Task: estimate the ML-r2SCAN+rVV10 result for amorphous Si56Al22Sr13Li9 oxide (remark: a learned potential made the glass).
Answer: formation energy relative to the pure elements -3.07 eV atom⁻¹

Q: What does ML-DFT (PBEsol) give for tetragonal Y10Ti5Pt3Se12 in I4/mmm, no. 139?
A: The heat of formation is -1.55 eV atom⁻¹.